# Estimates from a network trained on simulations

| formula | symmetry | method | result |
|---|---|---|---|
| Fddd Sc2S3(001) on F-43m GaSb(110) | - | ML-r2SCAN+rVV10 with HSE06 band edges | valence band lineup (Sc₂S₃ measured from GaSb) -1.47 eV |
| Y₁₆Hf₁₅MoO₅₆ | R-3m | ML-DFT-r2SCAN | hole effective mass 12.2 m₀ |
| La3S4 on O-terminated diamond(001) | - | ML-DFT-r2SCAN | interfacial energy -3.52 J m⁻² |
| Nb₁₂SnPtPb₂ | P4 | ML-DFT-r2SCAN | compression modulus 167 GPa |